The (010) surface of YYb2 [Cmmm] was studied in ML-r²SCAN, where its vacuum work function equals 3.01 eV.
monoclinic indium tungsten oxide (In2WO6) [C2/m, no. 12] was studied in ML-r²SCAN, where its ε∞ (r2SCAN) equals 4.95.
a TiSi gate electrode on amorphous HfO2 was studied in ML-r²SCAN (remark: a learned potential made the glass; this method failed a lab check), where its effective work function equals 3.72 eV.
amorphous Y56Ge32Al12 oxide was studied in an ML model of a learned potential, where its ρ_mass equals 4.54 g/cc.
monoclinic manganese aluminum arsenide (Mn3AlAs4) [Cm, no. 8] was studied in ML-r²SCAN, where its estimated band gap Eg equals 0.00 eV.
Within ML-HSE06, tetragonal samarium potassium hafnium selenide (SmKHfSe4) [P-42_1m, no. 113] (remark: 4f levels left out) is found to have an estimated band gap Eg of 1.64 eV.
Within ML-r2SCAN+rVV10, rhombohedral potassium gallium telluride (K2Ga7Te) [R-3m, no. 166] is found to have an estimated band gap Eg of 0.00 eV.
Within ML-r²SCAN, non-crystalline 87.2SiO2·6.4La2O3·6.4SrO (remark: a learned potential made the glass) is found to have an estimated band gap (tail states included) of 4.47 eV.
Within ML-r²SCAN, monoclinic lithium nickel oxide (Li2Ni23O24) [P2/m, no. 10] is found to have a mean linear CTE at 300 K of 10.4 10⁻⁶/K.
Within ML-r2SCAN+rVV10, 2L-Ta2S (remark: this method failed a lab check) is found to have a W_sep of 0.622 J/m2.
RhPb2 deposited on Ge(111) was studied in ML-r²SCAN, where its interface energy E_int equals 0.33 J/m2.
Cd0.6875Mg0.3125S/Si0.03125Ge0.96875 on GaAs(110) was studied in ML-HSE06+SOC (remark: this method failed a lab check), where its valence band offset of Cd0.6875Mg0.3125S with respect to Si0.03125Ge0.96875 equals -2.17 eV.
monoclinic Nb2Se(001) on a rhombohedral Ti5Al2C3(0001) substrate was studied in ML-r2SCAN+rVV10 (remark: this method failed a lab check), where its ideal work of separation equals 2.77 J/m2.
Within ML-r2SCAN+rVV10, triclinic C7H14O2F2 [P1, no. 1] is found to have an estimated band gap Eg of 6.14 eV.
Within ML-r2SCAN+rVV10, ScSbSe3 [R3m] (remark: without LO-TO splitting) is found to have an ω_max(Γ) of 268 cm⁻¹.
non-crystalline Hf0.57Ge0.27Zr0.16O1.825N0.117 was studied in ML-r2SCAN+rVV10 (remark: a learned potential made the glass), where its mass density ρm equals 7.52 g/cc.